Calculated results with some random noise added

| compound | space group | system | method | remark | result |
|---|---|---|---|---|---|
| zinc-blende InP | F-43m | complex of a Sn atom occupying an In site and a H atom at an interstitial site | approximate HSE06 | - | neutral complex dissociation energy 0.73 eV |
| Hf0.5Zr0.5O2 in hafnia's polar orthorhombic form, with Hf and Zr in alternate (001) planes | - | Mg_Hf-N_O pair | approximate HSE06 | - | binding energy associated with Mg_Hf(-2) + N_O(-1) → Mg_Hf–N_O(-3) -0.54 eV |
| bixbyite Sc2O3 | - | single O vacancy directly beside interstitial H | approximate HSE06 | - | binding energy at E_F = the conduction band's bottom 0 eV |
| bixbyite In2O3 | - | nearest-neighbour pair of O at an interstitial site and the H interstitial | approximate HSE06 | - | binding energy (positive if they attract) (H_i(+1) + O_i(0) → H_i–O_i(+1)) 0.12 eV |
| monoclinic ZrO2 | - | Ga_Zr-N_O pair | approximate HSE06 | Ga_Zr–N_O(+6) may not be converged; the host may rearrange around Ga_Zr(+1) | binding energy (positive if they attract) (Ga_Zr(+1) + N_O(+5) → Ga_Zr–N_O(+6)) 2.22 eV |
| wurtzite ZnO | - | Ag_Zn-Ga_Zn pair | approximate HSE06 | - | binding energy in the neutral charge state 2.43 eV |
| bulk 2H-WS2 | - | complex of the S vacancy and a vacancy on the W site | approximate HSE06 | a lower state of v_S–v_W(-1) may be missing | equilibrium binding energy at mid-gap 2.05 eV |
| InGaZnO4 | P2/m | nearest-neighbour pair of one Al atom in place of a host Zn atom and substitutional N on the O site, an ordered alloy | approximate HSE06 | Al_Zn–N_O(+5) has rearranged away from the named sites; Al_Zn–N_O(+5) may not be converged; the host may rearrange around Al_Zn–N_O(+5); N_O(+5) may not be converged | Fermi-level-dependent binding energy at the valence band's top -2.16 eV |
| alpha-quartz SiO2 | - | substitutional P on the Si sublattice beside P on the Si site | approximate HSE06 | the host may rearrange around P_Si–P_Si(-2) | binding energy of the -2 complex 0.65 eV |
| zinc-blende ZnTe | - | P on Te's site next to a vacancy of Zn | approximate HSE06 | P_Te–v_Zn can rearrange into a lower defect | binding energy (Fermi level at the conduction band's bottom) -1.59 eV |
| beta-Ga2O3 | C2/m | S on O's site next to Si on Ga's site | approximate HSE06 | - | binding energy (positive if they attract) (between neutral defects) -0.8 eV |
| 4H-SiC | - | Sc substituting for Si and one F atom in place of a host C atom side by side | approximate HSE06 | - | binding energy (positive if they attract) (F_C(+3) + Sc_Si(-1) → F_C–Sc_Si(+2)) 3.14 eV |
| zinc-blende GaP | - | Cd on Ga's site next to interstitial H | approximate HSE06 | - | pair binding energy for a Fermi level at the conduction band's bottom -0.8 eV |
| zinc-blende GaAs | F-43m | As occupying one Ga site in the first coordination shell of a single S atom replacing As | approximate HSE06 | - | fixed-charge binding energy for As_Ga(0) + S_As(+1) → As_Ga–S_As(+1) 1.32 eV |
| diamond cubic Si | Fd-3m | As replacing a Si atom next to Pt in place of one Si atom | approximate HSE06 | - | binding energy of the pair in charge state -1 0.98 eV |
| wurtzite AlN | - | complex of Mg replacing an Al atom and Si substituting for Al | approximate HSE06 | - | binding energy (positive if they attract) (Mg_Al(0) + Si_Al(+1) → Mg_Al–Si_Al(+1)) 0.31 eV |